ML-r2SCAN with HSE06 band edges predicts that O_i in monoclinic zinc metasilicate [C2/c, #15] (remark: further charges may be stable) has an ε(0/+1) − Ev of 1.16 eV. ML-r2SCAN with HSE06 band edges gives Sr on Ag's site in Ag2MgSiSe3S [Cm] (remark: further charges may be stable) an ε(0/+1) − Ev of 1.87 eV. ML-r2SCAN with HSE06 band edges predicts that Pm_Mg in hexagonal MgHfN2 [P-6, #174] (remark: further charges may be stable; 4f levels left out) has an ε(0/+1) − Ev of 2.26 eV. ML-r2SCAN with HSE06 band edges gives O_i in rhombohedral TiRuO3 [R3c, #161] (remark: further charges may be stable) an ε(0/+1) − Ev of 0.51 eV. ML-HSE gives Nb_Zr in cubic zirconium tungstate [P213, #198] (remark: further charges may be stable) an ε(0/+1) − Ev of 3.70 eV. ML-HSE predicts that Pd_i in trigonal Cs3Rb3CaH10Pd [P312, #149] (remark: further charges may be stable) has an ε(0/+1) − Ev of 1.20 eV. ML-r2SCAN with HSE06 band edges predicts that H_i in monoclinic Cu2HgIn2S5 [Cm, #8] (remark: further charges may be stable) has an ε(0/+1) − Ev of 0.72 eV. ML-HSE gives Al on Ca's site in Be2CaAl2As4 [C2/m] (remark: further charges may be stable) an ε(0/+1) − Ev of 0.73 eV. ML-DD-RSH-CAM gives La_Cd in tetragonal Cd4BeSe5 [I-4, #82] (remark: further charges may be stable) an ε(0/+1) − Ev of 2.44 eV. ML-r2SCAN with HSE06 band edges predicts that W_P in monoclinic aluminum orthophosphate [P2/c, #13] (remark: further charges may be stable) has an ε(0/+1) − Ev of 4.25 eV. ML-r2SCAN with HSE06 band edges gives a vanadium-on-Lu antisite in triclinic CaLu6V4O20 [P-1, #2] (remark: further charges may be stable) an ε(0/+1) − Ev of 2.61 eV. ML-r2SCAN with HSE06 band edges gives Cl on S's site in Ca(SCN)2 [C2/c] (remark: further charges may be stable) an ε(0/+1) − Ev of 1.45 eV. ML-DD-RSH-CAM predicts that Ge_Sn in hexagonal BaAg8SnGe5O17 [P-6c2, #188] (remark: further charges may be stable) has an ε(0/+1) − Ev of 0.65 eV. ML-r2SCAN+rVV10 with HSE06 band edges predicts that F_Te in tetragonal AgIn2AsTe2 [I-4m2, #119] (remark: further charges may be stable) has an ε(0/+1) − Ev of 0.51 eV. ML-r2SCAN with HSE06 band edges predicts that F_Se in triclinic Cs3Al3OSe4S [P-1, #2] (remark: further charges may be stable) has an ε(0/+1) − Ev of 2.90 eV. ML-r2SCAN with HSE06 band edges predicts that In_Zn in orthorhombic ZnSi2B12 [Pnma, #62] (remark: further charges may be stable) has an ε(0/+1) − Ev of 1.49 eV.